Machine-learning estimates, not calculations

With surrogate r²SCAN+rVV10, we obtain for W<sub>5</sub>Si<sub>3</sub>(110) grown on Y<sub>4</sub>C<sub>5</sub>(010) a W<sub>sep</sub> of 3.98 J m-2.
Calculations on Pd<sub>2</sub>Si(11-21) grown on Pt<sub>3</sub>Si(110) with surrogate r²SCAN+rVV10 yield a W<sub>sep</sub> of 3.16 J m-2.
With surrogate r²SCAN+rVV10, we obtain for CaCd<sub>2</sub>Sb<sub>2</sub>(0001) grown on SrTiO<sub>3</sub>(100) a W<sub>sep</sub> of 0.82 J m-2.
Calculations on YIr<sub>2</sub>(111) grown on Bi(01-12) with surrogate r²SCAN+rVV10 yield a W<sub>sep</sub> of 2.44 J m-2.
Calculations on Hf(10-11) grown on WC(10-10) with surrogate r²SCAN+rVV10 yield a W<sub>sep</sub> of 5.37 J m-2.
With surrogate r²SCAN+rVV10, we obtain for Na<sub>2</sub>Se(110) grown on CsPbF<sub>3</sub>(110) a W<sub>sep</sub> of 0.59 J m-2.
With surrogate r²SCAN+rVV10, we obtain for P63/mcm Sc5Si3(0001) on R-3m SnSb2Te4(0001) (remark: this method failed a lab check: work of separation) a W<sub>sep</sub> of 1.99 J m-2.
Calculations on TiSi<sub>2</sub>(010) [Cmcm] grown on V<sub>3</sub>Si(100) with surrogate r²SCAN+rVV10 yield a W<sub>sep</sub> of 3.9 J m-2.
With surrogate r²SCAN+rVV10, we obtain for ZnTe(110) grown on cubic CuI(100) a W<sub>sep</sub> of 0.23 J m-2.
Calculations on MoB<sub>2</sub>(10-14) grown on Ti<sub>2</sub>GaN(0001) with surrogate r²SCAN+rVV10 yield a W<sub>sep</sub> of 5.11 J m-2.
Calculations on CuTe(001) grown on CuAlS<sub>2</sub>(110) with surrogate r²SCAN+rVV10 (remark: this method failed a lab check: work of separation) yield a W<sub>sep</sub> of 0.22 J m-2.
With surrogate r²SCAN+rVV10, we obtain for NbSe<sub>3</sub>(001) grown on FeNi<sub>3</sub>(110) a W<sub>sep</sub> of 2.51 J m-2.
With surrogate r²SCAN+rVV10, we obtain for Pm-3m CoGa(110) on Fd-3m Ge(100) (remark: this method failed a lab check: work of separation) a W<sub>sep</sub> of 2.48 J m-2.
Calculations on Co<sub>2</sub>B(211) grown on CuGaSe<sub>2</sub>(110) with surrogate r²SCAN+rVV10 (remark: this method failed a lab check: work of separation) yield a W<sub>sep</sub> of 1.78 J m-2.
With surrogate r²SCAN+rVV10, we obtain for Pd(111) on top of Al-terminated aluminium diboride-structured AlB<sub>2</sub>(0001) (remark: this method has passed no lab check, and failed one on pairs that react) a W<sub>sep</sub> of 4.88 J m-2.
Calculations on Cu<sub>2</sub>ZnSiTe<sub>4</sub>(103) grown on SiC(111)A [F-43m] with surrogate r²SCAN+rVV10 yield a W<sub>sep</sub> of 1.85 J m-2.
Calculations on TbZn(110) grown on BaPd(010) with surrogate r²SCAN+rVV10 yield a W<sub>sep</sub> of 1.3 J m-2.
Calculations on Cu(001) on top of Al-terminated 312 MAX-structured Ti<sub>3</sub>AlC<sub>2</sub>(0001) with surrogate r²SCAN+rVV10 (remark: this method has passed no lab check, and failed one on pairs that react) yield a W<sub>sep</sub> of 3.37 J m-2.
With surrogate r²SCAN+rVV10, we obtain for Pd<sub>3</sub>Te<sub>2</sub>(010) grown on TaON(111) (remark: this method failed a lab check: work of separation) a W<sub>sep</sub> of 1.07 J m-2.
With surrogate r²SCAN+rVV10, we obtain for SrMg<sub>2</sub>As<sub>2</sub>(10-11) grown on TeO<sub>2</sub>(100) a W<sub>sep</sub> of 0.93 J m-2.
Calculations on YH<sub>2</sub>(111) grown on MgGeP<sub>2</sub>(110) with surrogate r²SCAN+rVV10 (remark: this method failed a lab check: work of separation) yield a W<sub>sep</sub> of 1.67 J m-2.
Calculations on Ag<sub>2</sub>SiO<sub>3</sub>(010) grown on KPrTe<sub>2</sub>(10-14) with surrogate r²SCAN+rVV10 yield a W<sub>sep</sub> of 1.38 J m-2.
Calculations on FePt(001) grown on Co<sub>2</sub>Si(101) with surrogate r²SCAN+rVV10 yield a W<sub>sep</sub> of 4.67 J m-2.
With surrogate r²SCAN+rVV10, we obtain for LaSe(100) grown on MnTe(0001) (remark: this method failed a lab check: work of separation) a W<sub>sep</sub> of 0.76 J m-2.
Calculations on P3121 BaZnO2(10-12) on C2/m Ga2O3(100) with surrogate r²SCAN+rVV10 yield a W<sub>sep</sub> of 1.13 J m-2.
Calculations on Ti<sub>5</sub>Te<sub>4</sub>(110) grown on NiCl<sub>2</sub>(0001) with surrogate r²SCAN+rVV10 (remark: this method failed a lab check: work of separation) yield a W<sub>sep</sub> of 0.3 J m-2.
Calculations on Rh(001) on top of anti-CdI2-structured Nb<sub>2</sub>C(01−12) with surrogate r²SCAN+rVV10 (remark: this method has passed no lab check, and failed one on pairs that react) yield a W<sub>sep</sub> of 4.66 J m-2.
With surrogate r²SCAN+rVV10, we obtain for CuS(0001) grown on LuMg(100) a W<sub>sep</sub> of 4.79 J m-2.
Calculations on BP(111)B grown on Cu<sub>2</sub>HgSiS<sub>4</sub>(010) with surrogate r²SCAN+rVV10 yield a W<sub>sep</sub> of 0.69 J m-2.
With surrogate r²SCAN+rVV10, we obtain for Mg<sub>3</sub>Nb<sub>6</sub>O<sub>11</sub>(01-12) grown on PbF<sub>2</sub>(110) a W<sub>sep</sub> of 1.81 J m-2.
With surrogate r²SCAN+rVV10, we obtain for HfRu(110) grown on rhombohedral Ga<sub>2</sub>O<sub>3</sub>(10-11) (remark: this method failed a lab check: work of separation) a W<sub>sep</sub> of 3.27 J m-2.
With surrogate r²SCAN+rVV10, we obtain for cubic SrZrO<sub>3</sub>(110) grown on KAgO(110) a W<sub>sep</sub> of 0.62 J m-2.